Surrogate-model predictions

ML-estimated r2SCAN+rVV10 predicts that P-6m2 WN(10-12) on Fm-3m ThP(100) has a work of separation (WoS) of 3.25 J m⁻².
ML-estimated r2SCAN+rVV10 gives rhombohedral BaGeF6(10-10) deposited on cubic BaSe(100) a work of separation (WoS) of 0.28 J m⁻².
ML-estimated r2SCAN+rVV10 predicts that bcc V(100) deposited on rhombohedral LiRhO2(10-14) (remark: this method failed a lab check: work of separation) has a work of separation (WoS) of 5.09 J m⁻².
ML-estimated r2SCAN+rVV10 predicts that hexagonal TaS2(0001) deposited on hexagonal LaCu2(10-11) has a work of separation (WoS) of 2.13 J m⁻².
ML-estimated r2SCAN+rVV10 predicts that hexagonal Be(0001) deposited on cubic Si(111) (remark: this method failed a lab check: work of separation) has a work of separation (WoS) of 2.44 J m⁻².
ML-estimated r2SCAN+rVV10 gives tetragonal NbAs(001) deposited on monoclinic In2Ge2O7(111) (remark: this method failed a lab check: work of separation) a work of separation (WoS) of 3.12 J m⁻².
ML-estimated r2SCAN+rVV10 gives orthorhombic IrGe(001) deposited on hexagonal Ru(10-10) a work of separation (WoS) of 4.07 J m⁻².
ML-estimated r2SCAN+rVV10 predicts that cubic AlAs(111)B deposited on TiSi2-type RuAl2(001) has a work of separation (WoS) of 1.93 J m⁻².
ML-estimated r2SCAN+rVV10 predicts that Pbcn Mo2C(101) on Immm CsS(011) (remark: this method failed a lab check: work of separation) has a work of separation (WoS) of 0.91 J m⁻².
ML-estimated r2SCAN+rVV10 predicts that cubic Ba3SnO(110) deposited on cubic Ag2O(110) (remark: this method failed a lab check: work of separation) has a work of separation (WoS) of 2.32 J m⁻².
ML-estimated r2SCAN+rVV10 gives P63/mmc Ti3SiC2(0001) on Fm-3m Ag(111) a work of separation (WoS) of 3.36 J m⁻².
ML-estimated r2SCAN+rVV10 gives bcc Cr(100) deposited on orthorhombic CsCuO(110) (remark: this method failed a lab check: work of separation) a work of separation (WoS) of 0.34 J m⁻².